Estimates from a network trained on simulations for known or invented materials (not calculations):

Calculations on hydrogen replacing sulfur in MoWSe$_2$S$_2$ [P$\bar{6}$m2] with ML-r2SCAN+rVV10 with HSE06 band edges (remark: further charges may be stable) yield a transition level above valence band (+1/0) of 0.57 eV.
With ML-r2SCAN+rVV10, we obtain for NiAl(110) on molybdenum disilicide-type WSi$_2$(101) (remark: this method failed a lab check) a work of separation of 3.16 J/m².